* tetragonal Zr2MoB2 (space group P4/mbm): ML-DFT (r2SCAN) Im(ε) at 633 nm 16.3
* orthorhombic PaNiB2 (space group Pnma): ML-DFT (r2SCAN) vib. free energy (298 K) 33 meV/atom
* Fdd2 PtF4 (100)/R-3m PtTe (0001) stack: ML-r²SCAN+rVV10 shortest interatomic distance across the interface 2.48 angstrom
* orthorhombic Hf2Se (space group Pnnm): ML-DFT (r2SCAN) Im(ε) at 633 nm 19.4
* cubic TaCoRuIn (space group F-43m): ML-DFT (r2SCAN) L* value 75.7
* tetragonal Ca2Rh4Ni3Ge (space group P-4m2): ML-DFT (r2SCAN) reflectivity at 450 nm 57.1 %
* zircon-type HfSiO4, Nb substituting for Hf: ML-hybrid DFT (HSE06) (remark: further charges may be stable) (0/−) level's depth below the conduction band minimum 1.79 eV
* tetragonal AgInGeSe4 (space group I-4), at 300 K: ML-r²SCAN+rVV10 coherences' conductivity κC as a percentage of total lattice thermal conductivity 3.2
* orthorhombic Mg4PtTe2 (space group Cmcm): ML-DFT (r2SCAN) mean imaginary part of the interband dielectric function from 800 to 2500 nm 13.0
* orthorhombic Mn2PtGa (space group Imma): ML-DFT (r2SCAN) K 130 GPa
* cubic LiHfPtGa (space group F-43m), (110) facet: ML-r²SCAN+rVV10 predicted E_gap at the surface 0.41 eV
* Fm-3m KCl (100)/R-3m LaCuO2 (01-12) stack: ML-r²SCAN+rVV10 dipole-induced potential shift at the interface -0.49 eV
* rhombohedral Hf3Ni7B2 (space group R-3m): ML-DFT (r2SCAN) ε1 at 633 nm -4.9
* monoclinic BaCa5 (space group C2/c): ML-DFT (r2SCAN) interband part of Im ε(ω) at a photon energy of 3 eV 1.97
* tetragonal Li6Al3CrPN4 (space group I-4): ML-r²SCAN+rVV10 shifted to the HSE06 gap Δn at 589 nm 0.53
* tetragonal VNi8 (space group I4/mmm): ML-DFT (r2SCAN) free-carrier plasma energy without interband screening 4.42 eV
* orthorhombic La2PdAuTl2 (space group Pmc21): ML-DFT (r2SCAN) SOC-corrected cohesive energy 3.81 eV per atom
* Lu20In3Ag9C4 (space group I4/mcm): ML-DFT (r2SCAN) volume-normalised absorption cross-section of a small spherical particle in water over 400–700 nm 20.4 μm²/μm³
* tetragonal Ti4TaC4 (space group I4/m): ML-DFT (r2SCAN) resistivity scaling figure of merit ρλ for the best axis 12.0 ×10⁻¹⁶ Ω m²
* Ag6CuZn2 (space group C2/m): ML-DFT (r2SCAN) Im(ε) at 633 nm 2.9
* orthorhombic Li3Al4Cd3In3P10 (space group Pmm2): ML-DFT (r2SCAN) vib. free energy (600 K) -112 meV/atom
* hexagonal BiRe8Ru47 (space group P-6m2): ML-DFT (r2SCAN) net spin moment 0.000 μB/atom
* monoclinic CaTiGe2O7 (space group C2): ML-r²SCAN + SOC r2SCAN Eg w/ SOC 3.64 eV
* tetragonal Ba3La3Be2 (space group I4/m): ML-DFT (r2SCAN) C11 29 GPa